Surrogate-model predictions

With ML-predicted HSE, we obtain for Br on C's site next to N on Si's site in 3C-SiC (F-43m) a binding energy (positive if they attract) (Br_C(+1) + N_Si(0) → Br_C–N_Si(+1)) of 2.27 eV.